- KC6H3O5N2·H2O (C2): ML-r²SCAN+rVV10 shear elastic modulus 8.9 GPa
- La2ScPt3Si4 (P-4m2): ML-r2SCAN meta-GGA shear elastic modulus 58 GPa
- LaZr₉Zn₁₄Rh₂ (P1̄): ML-r2SCAN meta-GGA shear elastic modulus 48.7 GPa
- La₃Ir₄P₄ (Immm): ML-r2SCAN meta-GGA shear elastic modulus 76 GPa
- ThCd₃Ni₂Ru₂ (Pnma): ML-r2SCAN meta-GGA shear elastic modulus 43.3 GPa
- Ca₈Zn₂Fe₉Cu₂ (Cm): ML-r2SCAN meta-GGA shear elastic modulus 24.6 GPa
- Mn2IrPt9 (P4/mmm): ML-r2SCAN meta-GGA shear elastic modulus 92 GPa
- Gd₂InSbO₇ (Imma): ML-r2SCAN meta-GGA shear elastic modulus 94 GPa
- La₂RuMn₃ (R3̄m): ML-r2SCAN meta-GGA shear elastic modulus 26.3 GPa
- Sc₂TaRu₃ (Cmmm): ML-r2SCAN meta-GGA shear elastic modulus 96 GPa
- Sr₂Y₃Te₆ (C2/m): ML-r2SCAN meta-GGA shear elastic modulus 24.6 GPa
- Y₁₅In₅Te₁₂Se₁₈ (P2₁2₁2₁): ML-r²SCAN+rVV10 shear elastic modulus 27.4 GPa
- Pd₇Cu₂Ag₃ (Fmmm): ML-r2SCAN meta-GGA shear elastic modulus 44.9 GPa
- Ag₂TeSeS₂ (Cc): ML-r²SCAN+rVV10 shear elastic modulus 11.0 GPa
- Ge5CuIn4 (P4/mmm): ML-r2SCAN meta-GGA shear elastic modulus 14.0 GPa
- Ce₆Ta₇Zn₃N₁₁ (Cmcm): ML-r2SCAN meta-GGA shear elastic modulus 112 GPa